Surrogate-model predictions

When the N-on-O substitution and a single Sc atom replacing Hf on neighbouring sites in monoclinic HfO2 is calculated with estimated HSE06, the complex binding energy for total charge +1 is 0.81 eV.
We ran ML-predicted HSE06 on the Ca_Cu-F_O pair in cuprite (Cu2O) and found that its binding energy (positive if they attract) (Ca_Cu(+1) + F_O(-1) → Ca_Cu–F_O(0)) is 1.23 eV.